crystal	symmetry	case	theory	remark	result
KMgPO4·H2O	Pc	(010) surface	ML-r2SCAN	-	E_vac − E_VBM 5.62 eV
melt-quenched amorphous Al–Sc–Si–O (32.7 at.% Al, 3.5 at.% Sc, 3.1 at.% Si and 60.6 at.% O)	-	-	ML-r2SCAN	a learned potential made the glass	estimated Eg including tail states 4.24 eV
film of cubic SiC2N4 (110) on hexagonal WSe2 (0001)	-	-	ML-r2SCAN+rVV10	this method failed a lab check	work of separation W_sep 0.12 J/m²
LaY2Al9	R-3m	(0001) surface	an ML model of the study of adsorption in HSE06+D4 (starting from r2SCAN's structures)	-	ΔE_H* (HSE06+D4) -0.34 eV
Cu3Zn2Ga	P2/c	(001) surface	ML-RPBE	-	E_ads(H) from RPBE 0.18 eV
TlYSi2 (thallium yttrium silicide)	P63/mmc	-	ML-r2SCAN	-	estimated E_gap 0.00 eV
fcc Au	-	Rh at infinite dilution	ML-r2SCAN	-	impurity solution energy relative to its pure element 0.53 eV
Ca6Zn3Rh2Sn2Se16	I213	-	ML-r2SCAN+rVV10	-	estimated E_gap 1.18 eV
monolayer WSSe (S side down) on NiAl(110)	-	-	ML-r2SCAN+rVV10	-	unrelaxed work of separation W_sep 0.65 J/m²
Na7CaGe6B42	P6/mmm	-	ML-r2SCAN	-	plasma frequency ωp 3.00 eV
AgAlSe2	I-42d	C on Se's site	ML-r2SCAN with HSE06 band edges	further charges may be stable	acceptor ionization energy (-1/0) 0.75 eV
C	P63/mmc	Ni at infinite dilution	ML-r2SCAN+rVV10	-	impurity solution energy relative to its pure element 5.54 eV
Zn(N3)2	C2	300 K	ML-r2SCAN	-	lattice thermal conductivity without isotope scattering 1.33 W/mK
BiMn2SbO6	Pnma	-	ML-r2SCAN+U	-	electron effective mass m* 0.67 mₑ
a-TiZr (atomic ratio Ti:Zr = 64:36)	-	-	ML-r2SCAN	a learned potential made the glass	formation energy relative to the pure elements 0.14 eV/atom
TeSe2	C2/m	(31-2) surface, from the bulk band edges	ML-r2SCAN+rVV10	-	E_vac − E_VBM 5.14 eV
GaAsSb (Sb content 68.75%)/InGaAs (In content 68.75%) heterojunction, coherently strained to (001)-oriented In0.25Al0.75As	-	-	ML-HSE06 + spin-orbit coupling	this method failed a lab check	conduction band offset of the second layer with respect to the first layer -0.75 eV
Sc6Ni2Ru	I4/mcm	-	ML-r2SCAN	-	formation energy per atom -0.34 eV/atom
amorphous Co29Si34Cu37	-	-	ML-r2SCAN	a learned potential made the glass	formation energy relative to the pure elements -0.09 eV/atom
Li3Pb2Br7 (lithium lead bromide)	P-1	-	ML-r2SCAN+rVV10	-	estimated E_gap 3.56 eV
Ga2Te3 (gallium telluride)	Cc	Sn dopant on a Ga site (Sn_Ga)	ML-DD-RSH-CAM	further charges may be stable	acceptor ionization energy (-1/0) 1.01 eV
Be3Ir2I12	P622	(0001) surface	ML-r2SCAN	-	E_vac − E_VBM 5.90 eV
monoclinic MoO2 (010) deposited on tetragonal NiF2 (101)	-	-	ML-r2SCAN+rVV10 with HSE06 band edges	this method failed a lab check	φBn 2.78 eV
Sr3Pt2In3 intermetallic	Cmcm	(010) surface plane	ML-r2SCAN	-	Ead of F using r²SCAN -2.56 eV